formula, symmetry, case, theory, specific surface energy [J m-2]
CuNiFeSnO5, "Pmn2_1, orthorhombic", (010) surface, ML-r2SCAN+U, 0.89